# ML estimates for known or invented materials (not simulated directly)

Within ML-r²SCAN, Zr6Ru7Al16 [Fm-3m] is found to have a charge-current spin polarization Pj of 2 %.
LaHf2Co [P4/mmm] was studied in ML-r²SCAN, where its charge-current spin polarization Pj equals 9 %.
Within ML-r²SCAN, Co5CuAu6O6 [No. 129] is found to have a charge-current spin polarization Pj of 26 %.
Within ML-r²SCAN, CuAlOIr [No. 129] is found to have a charge-current spin polarization Pj of 2 %.
Mn2InCu4AgS8 [No. 1] was studied in ML-r²SCAN, where its charge-current spin polarization Pj equals 98 %.
Hf3YIn3Fe5 [No. 156] was studied in ML-r²SCAN, where its charge-current spin polarization Pj equals 32 %.
La3Co11B4 [No. 191] was studied in ML-r²SCAN, where its charge-current spin polarization Pj equals 41 %.
Within ML-r²SCAN, Hf2AlCo10Pd6Pt2 [No. 12] is found to have a charge-current spin polarization Pj of 53 %.
CuAl4SnS8 [No. 216] was studied in ML-r²SCAN, where its charge-current spin polarization Pj equals -12 %.
RbMnCuTe5Se5 [No. 31] was studied in ML-r2SCAN+rVV10, where its charge-current spin polarization Pj equals 26 %.
Within ML-r²SCAN, Mg3TiIr4 [No. 123] is found to have a charge-current spin polarization Pj of 5 %.
Within ML-r2SCAN+rVV10, ordered VTe1.5Se0.5 [No. 187] is found to have a charge-current spin polarization Pj of -7 %.
Within ML-r²SCAN, TiAlFeCo7 [No. 1] is found to have a charge-current spin polarization Pj of 57 %.
Within ML-r²SCAN, HfMoCr4 [F-43m] is found to have a charge-current spin polarization Pj of -5 %.
Mn2IrNi2PtAl2 [P-4m2] was studied in ML-r²SCAN, where its charge-current spin polarization Pj equals 57 %.
AgScIr2O6 [No. 2] was studied in ML-r²SCAN, where its charge-current spin polarization Pj equals -34 %.